ML-r²SCAN+rVV10 gives monoclinic CuHg24Zn7Se32 (Cm) a predicted band gap of 0.00 eV.

ML-r²SCAN+rVV10 gives tetragonal MgSn4Te5 (I4) a mean electron mass of 0.196 electron masses.